compound & space group & theory & interband ε_2 averaged over 800–2500 nm \\
\hline
Ba2Mg3In4 & Cmce & ML-r2SCAN & 46.4 \\
Ga9NiBi2 & P4/mmm & ML-r2SCAN & 78.6 \\
Rh2CoBa & I4/mmm & ML-r2SCAN & 30.6 \\
ordered In0.75Ga0.25Ca2 & Cm & ML-r2SCAN & 34.8 \\
Zr8NBi3O3 & R-3m & ML-r2SCAN & 35.8 \\
La5BiTe5 & C2/m & ML-r2SCAN+rVV10 & 2.5 \\
CaIrZn3Al & Pmma & ML-r2SCAN & 35.0 \\
PdAu4Al & Amm2 & ML-r2SCAN & 35.4 \\
K2Zn3GaGe4 & P-4m2 & ML-r2SCAN & 14.8 \\
Pt3Zn & Immm & ML-r2SCAN & 48.9 \\
Sc2PtCu2AuAl2 & P-4m2 & ML-r2SCAN & 32.2 \\
Y2RuSn4Si2 & I4/mmm & ML-r2SCAN & 39.9 \\